Estimates, from a fitted model

Nominal ML-estimated band-gap energy of Cu1.42Li0.58ZnSnSe4: 1.37 electron-volts
Nominal ML-estimated band-gap energy of Eu2Mo2O9 (europium molybdenum oxide) (#14): 3.16 electron-volts